| Compound | Space group | Functional | Remark | Result |
|---|---|---|---|---|
| Cu(111) on Li2SiO3(100) (lithium metasilicate structure) | - | ML-r2SCAN+rVV10 with HSE06 band edges | - | electron barrier height 3.6 eV |
| B-terminated aluminium diboride-type MgB₂(0001) with an AgMg(110) overlayer | - | ML-r2SCAN+rVV10 | this method failed a lab check | work of separation 3.2 J m⁻² |
| TaRu on ZnTe(001) | - | ML-r2SCAN with HSE06 band edges | this method failed a lab check | electron barrier height 1.3 eV |
| AlHf4O3 | P63/mmc | ML-r2SCAN | - | electrical resistivity at 300 K 64 μΩ·cm |
| amorphous Ge₂₁Sb₄Si₅Se₅₈S₁₂ | - | ML-r2SCAN+D3 | a learned potential made the glass | energy of formation (E_form) -0.2 eV/atom |
| ZrNi₅B₅ | P6/mmm, hexagonal | ML-r2SCAN | - | modulus of rigidity 125 GPa |
| (101̄1)-oriented Cu₂HfSn surface | P6₃/mmc, hexagonal | ML-r2SCAN | - | specific surface energy 1.5 J m⁻² |
| GaAs/In0.1875Ga0.8125As0.9375P0.0625 on InP(001) | - | ML-HSE06 with spin–orbit coupling | this method failed a lab check | CBO (second layer − the first layer) -0.1 eV |
| Ba₇SrAu₃ | P3m1, trigonal | ML-r2SCAN+rVV10 | - | formation enthalpy -0.4 eV/atom |
| CrPd₈Pt₂ | C2/m, monoclinic | ML-r2SCAN | - | predicted band gap Eg 0.0 eV |
| Sc₃Cu₂Ga | P4/mmm, tetragonal | ML-r2SCAN | - | bulk modulus B0 93 GPa |
| ZrTeS (2L) | - | ML-r2SCAN+rVV10 | this method failed a lab check | work of separation 0.28 J m⁻² |